Read every value below as a machine-learned estimate of what the stated method would give, not as a calculation or measurement. Some random noise has been added.

In the case of a pair made of the Ti interstitial and a Ga vacancy in 3C-GaP, the binding energy (positive if they attract) (between neutral defects) from ML-hybrid DFT (HSE06) is about 5.08 eV.
Note that the ML-DFT (r2SCAN) segregation energy (dopant energy at the best interface site minus that inside the semiconductor) for a single Bi atom replacing Si at the silicon(111) face beneath a layer of triiron silicide (remark: an idealized interface) is -0.6 eV.
ML-DFT (r2SCAN) | chromium(110)/rock salt-structured vanadium carbide (001) with an amount of S equivalent to 0.58 ML between film and substrate (remark: not checked against measurements) | interfacial work of separation | 0.4 J/m²
With exchange and correlation described by ML-r2SCAN+rVV10, the interfacial work of separation for the ruthenium aluminide (110)/orthorhombic perovskite-structured strontium hafnate (001) junction incorporating a sheet density of 1.3e15 Ti atoms per cm² (remark: this method failed a lab check: a work of adhesion's change between two substrates) is 2.33 J/m².
Using ML-r2SCAN+rVV10, we find that the relaxed interfacial work of separation for the lead(111)/V-terminated 211 MAX-structured vanadium aluminum carbide (0001) interface after the addition of 8.6e14 F atoms per square centimetre (remark: this method has passed no lab check, and failed one on pairs that react) is 0.9 J/m².
ML-hybrid DFT (HSE06) binding energy (positive if they attract) (between neutral defects) for Cu_Si–Ag_Si in zincblende SiGe (modeled as an ordered alloy): about 0.1 eV.
The table lists the ML-DFT (r2SCAN) relaxed film-substrate work of separation for the osmium(0001)/B-terminated aluminium diboride-structured scandium diboride (0001) boundary decorated with 1.2e15 atoms/cm² of N (remark: not checked against measurements) as 1.4 J/m².
ML-r2SCAN+rVV10 | an overlayer of gallium(010) on rock salt-structured sodium fluoride (001) with 5.7 O atoms per square nanometre at the buried interface (remark: this method failed a lab check: a work of adhesion's change between two substrates) | interfacial work of separation (both surfaces relaxed, impurity retained by the one that binds it more strongly) | 0.36 J/m²
ML-DFT (r2SCAN) puts the relaxed film-substrate work of separation for the interface between ruthenium aluminide (110) and rhenium diboride-structured rhenium diboride (10-10) containing Ti at a dose of 1.3e15 cm^-2 (remark: not checked against measurements) at 4.84 J/m².
ML-hybrid DFT (HSE06) puts the binding energy (positive if they attract) (between neutral defects) for a pair made of Cd at a substitutional site and Ru at a substitutional site in diamond (carbon) at -0.4 eV.
